These calculated values have been blurred a little, so none is exact

{"compound": "silicon (Si)", "system": "Ni-Se pair (Ni_{i}–Se_{Si})", "method": "approximate HSE06", "E_b for Se_{Si}^•• + Ni_{i}^× -> (Se_{Si}-Ni_{i})^•• (positive if bound) [eV]": -0.06}
{"compound": "zinc-blende InP", "space_group": "F-43m", "system": "Se on P's site next to Sn on In's site", "method": "approximate HSE06", "E_b for Se_{P}^• + Sn_{In}^• + 2 e⁻ -> (Se_{P}-Sn_{In})^× (positive if bound) [eV]": 0.08}
{"compound": "4H-silicon carbide", "system": "vacancy-P pair (v_{C}–P_{C})", "method": "approximate HSE06", "E_b for Fermi level in the middle of the gap (positive if bound) [eV]": 0.68}
{"compound": "monoclinic HfO2", "space_group": "P21/c", "system": "W on Hf's site next to interstitial O", "method": "approximate HSE06", "E_b for W_{Hf}^•• + O_{i}^• -> (W_{Hf}-O_{i})^••• (positive if bound) [eV]": -0.57}